Surrogate-model predictions

With ML-estimated HSE06, we obtain for the Cd-Be pair (Cd$_{In}$–Be$_{Zn}$) in monoclinic indium gallium zinc oxide in P2/m (ordered alloy structure) an association energy for neutral pair from neutral constituents (positive if bound) of 0.23 eV.
With surrogate HSE06, we obtain for the B-Al pair (B$_{Mo}$–Al$_{Mo}$) in 2H-moly disulfide an association energy for Al$_{Mo}$ (q = -1) + B$_{Mo}$ (q = -1) -> (Al$_{Mo}$–B$_{Mo}$) (q = -2) (positive if bound) of 0.39 eV.